A fitted model's guesses

formula, theory, remark, W_sep [J m⁻²]
CuPd(110) bonded to LiF(001), ML-r²SCAN+rVV10, this method failed a lab check, 0.46
Ru(0001) bonded to Co-terminated CoSi(111), ML-r²SCAN+rVV10, this method failed a lab check, 4.30